At the ML-r2SCAN with HSE06 band edges level, a NbRh/6H-SiC (0001) Schottky contact (remark: this method failed a lab check) shows a p-type Schottky barrier height of 1.87 eV.

At the ML-DFT-r2SCAN level, orthorhombic TbNiHf2 (Amm2) shows an unscreened plasma energy (minimum over polarisation directions) of 2.37 eV.